Crystal	Space group	System	Theory	Remark	Result
Ga3AuPd	Immm	-	ML-DFT-r2SCAN	-	bulk elastic modulus 106 GPa
BiNa3Ba5Te6Se2	C2/m	-	ML-HSE06 with spin-orbit coupling	-	estimated energy gap 2.09 eV
ZnF2 (100) surface	P42/nmc	-	ML-DFT-r2SCAN	-	γ_surf 0.60 J/m^2
crystalline ZrTaAg2 on amorphous Al2O3	-	-	ML-DFT-r2SCAN	a learned potential made the glass; this method failed a lab check	effective gate work function φ_m,eff 3.89 eV
Pnma TiSi(001) on Fm-3m CaSe(100), fit 2	-	-	ML-r²SCAN+rVV10 with HSE06 band edges	this method failed a lab check	n-type Schottky barrier height 1.00 eV
a-TaTiLaOx (Ta:Ti:La = 37:33:30)	-	-	ML-DFT-r2SCAN	a learned potential made the glass	static dielectric constant 23.2
a-Si–As–Se (27 at.% Si, 8 at.% As and 65 at.% Se)	-	-	ML-r²SCAN+D3	a learned potential made the glass	formation energy -0.33 eV atom⁻¹
cubic Si(110) on top of tetragonal CuInSe2(110)	-	-	ML-r²SCAN+rVV10 with HSE06 band edges	-	valence band step from CuInSe2 to Si 0.36 eV
K3CoSe3	Cmce	(100) surface	ML-r²SCAN+rVV10	-	IP 3.70 eV
Au(001) on Ca-ended CaZrO3(010) (orthorhombic perovskite structure)	-	-	ML-r²SCAN+rVV10 with HSE06 band edges	-	n-type Schottky barrier height 2.83 eV
PuNaKCl6	P-31c	-	ML-r²SCAN+rVV10	-	heat of formation -2.19 eV atom⁻¹
SnFeO3Br	Amm2	-	ML-r²SCAN+U	-	bulk elastic modulus 67 GPa
Cd2Ni5Os3F30	R-3	-	ML-r²SCAN+U	-	hole mass 25.6 m0
cubic HfN(100) on top of hexagonal InN(10-10)	-	-	ML-r²SCAN+rVV10 with HSE06 band edges	this method failed a lab check	n-type Schottky barrier height -0.75 eV
amorphous zirconium titanium silicon oxide (Ti/(Zr+Ti+Si) = 0.25, Si/(Zr+Ti+Si) = 0.19)	-	-	ML-DFT-r2SCAN	a learned potential made the glass	static dielectric constant 19.0
Sc12Co30B28Pd (10-2) surface	P21/m	-	ML-RPBE	-	E_ads(C) from RPBE 1.55 eV
Th3HfCN3 (001) surface	I4/mmm	-	ML-RPBE	-	E_ads(H) from RPBE -0.23 eV
a-SiTe (atomic ratio Si:Te = 25:75)	-	-	ML-DFT-r2SCAN	a learned potential made the glass	static dielectric constant 13.6
Fe(110) deposited on Sb2O3(100)	-	-	ML-r²SCAN+rVV10 with HSE06 band edges	-	n-type Schottky barrier height 1.08 eV
amorphous Co66Y27Hf7	-	-	ML-DFT-r2SCAN	a learned potential made the glass; the modulus is about 15% above a fully relaxed glass's	Young's modulus (Y) 80 GPa
TiAl(101) on Ta2O5(100) (B-type pentoxide structure)	-	-	ML-r²SCAN+rVV10	this method failed a lab check	ideal work of separation 1.89 J/m^2
interface of Si0.25Ge0.75 with Si0.875Sn0.125, strained to Si0.5Ge0.5 (001)	-	-	ML-HSE06 + spin-orbit coupling	this method failed a lab check	valence band step from Si0.875Sn0.125 to Si0.25Ge0.75 0.29 eV
Sn2SrI6	Fddd	-	ML-r²SCAN+rVV10	-	G-modulus 7.3 GPa
tetragonal Ta5Si3(101) on top of tetragonal Zr3GeO8(103)	-	-	ML-r²SCAN+rVV10 with HSE06 band edges	this method failed a lab check	n-type Schottky barrier height 1.63 eV